Rough figures, taken from calculations and perturbed at random

compound & symmetry & system & method & remark & result \\
\hline
HfSiO4 & - & C atom at an interstitial site in the +4 charge state, zircon-type & approximate HSE06 & - & migration enthalpy (along [0 0 1]) 2.16 eV \\
SnO2 & - & interstitial Fe atom carrying total charge +2, rutile, unpaired electrons: 4 & approximate r2SCAN & In r2SCAN, at the highest saddle, a mostly filled level lies 0.29 eV above the host's conduction edge, so with that method's gap the defect may not hold this charge there & migration enthalpy (along [0 0 1]) 0.73 eV \\
Al & Fm-3m & Si(Al) diffusing via V(Al), fcc & approximate r2SCAN & - & migration energy (in all three dimensions) 0.95 eV \\
Ga2O3 & C2/m & interstitial He diffusion, β-phase, charge 0 & approximate r2SCAN & - & activation energy for migration (along [0 1 0]) 0.56 eV \\